non-crystalline Ga–Si–As–Te–Se (12 at.% Ga, 5 at.% Si, 26 at.% As, 9 at.% Te and 48 at.% Se)
functional: an ML model of a learned potential
ρ: 4.40 g/cm^3

non-crystalline GeSrScOx (Ge:Sr:Sc = 88:7:5)
functional: an ML model of a learned potential
ρ: 3.40 g/cm^3

non-crystalline Ge–Si–Se (22 at.% Ge, 14 at.% Si and 64 at.% Se)
functional: an ML model of a learned potential
ρ: 3.71 g/cm^3

amorphous Y69Si17Ti14 oxide
functional: an ML model of a learned potential
ρ: 4.60 g/cm^3

non-crystalline silicon scandium aluminum oxynitride (Si0.51Sc0.36Al0.13O0.914N0.56)
functional: an ML model of a learned potential
ρ: 3.14 g/cm^3

amorphous As41Sr40Al19 oxide
functional: an ML model of a learned potential
ρ: 3.95 g/cm^3

non-crystalline Ga–Sb–Te–Se (6 at.% Ga, 28 at.% Sb, 50 at.% Te and 16 at.% Se)
functional: an ML model of a learned potential
ρ: 5.73 g/cm^3

non-crystalline As–Te–Se (64 at.% As, 11 at.% Te and 25 at.% Se)
functional: an ML model of a learned potential
ρ: 4.59 g/cm^3

amorphous Al63La28Ta9 oxide
functional: an ML model of a learned potential
ρ: 4.69 g/cm^3

non-crystalline Si0.52Y0.24La0.18Al0.06Ox
functional: an ML model of a learned potential
ρ: 3.86 g/cm^3

amorphous As40Ga7Ge10Te26S17
functional: an ML model of a learned potential
ρ: 4.62 g/cm^3

amorphous Si57Mg43 oxynitride with 38% N
functional: an ML model of a learned potential
ρ: 2.78 g/cm^3